Machine-learning estimates, not calculations

ML-estimated HSE06 gives a nearest-neighbor pair of a hafnium vacancy and manganese substituting for hafnium in HfZrO4 (Pc) (an ordered alloy) a binding energy of the pair in charge state +1 of 0.57 eV.
surrogate HSE06 predicts that the nearest-neighbour pair of the Hf-on-Al substitution and one Y atom in place of a host Al atom in α-Al2O3 has a binding energy of the pair in charge state 0 of 0.5 eV.
surrogate HSE06 predicts that gallium on the zinc site next to lutetium in place of one indium atom in InGaZnO4 (P2/m) (an ordered alloy) has a binding energy (Fermi level at the conduction band's bottom) of 0.03 eV.
ML-estimated HSE06 gives a complex of Fe occupying one Zr site and one F atom in place of a host O atom at nearest-neighbour separation in monoclinic ZrO2 a fixed-charge binding energy for F_O(+1) + Fe_Zr(-2) → F_O–Fe_Zr(-1) of 0.75 eV.
ML-predicted HSE06 gives a vacant O site directly beside substitutional Si on the O site in polar orthorhombic HfO2 a complex binding energy, Si_O(0) + v_O(+2) → Si_O–v_O(+2) of 1.65 eV.
estimated HSE06 gives the Cl_N-V_N complex in Si2N2O (Cmc21) a neutral binding energy of 1.99 eV.
ML-HSE06 gives one Sc atom in place of a host Si atom next to interstitial H in 4H-SiC (P63mc) a binding energy when E_F lies at the conduction band's bottom of -0.02 eV.
estimated HSE06 predicts that the first-neighbour pair formed by the Pt_Si substitutional defect and one Co atom in an interstitial position in silicon has a charge-neutral pair binding energy of 1.24 eV.
estimated HSE06 gives Be on In's site next to interstitial Na in bixbyite In2O3 a charge-neutral pair binding energy of 2.42 eV.
estimated HSE06 predicts that a nearest-neighbor pair of Li replacing a Zn atom and a Ba_Zn substitution in wurtzite ZnO has a binding energy for Ba_Zn(0) + Li_Zn(-1) → Ba_Zn–Li_Zn(-1) of 0.19 eV.
ML-predicted HSE06 predicts that Sb substituting for Ga paired with the Ga interstitial at nearest-neighbour distance in alpha-GaN has a binding energy of the pair in charge state +2 of -0.22 eV.
ML-estimated HSE06 predicts that a nearest-neighbor pair of Zr on the Y site and a W_Y substitution in cubic Y2O3 (Ia-3) has a complex binding energy with E_F at mid-gap of -0.12 eV.